Surrogate-model predictions

ML-HSE run on bixbyite In2O3 (space group Ia-3), Cl on O's site next to P on O's site (remark: shallow levels aren't counted) finished: transition level above valence band (+4/+2) = 1.42 eV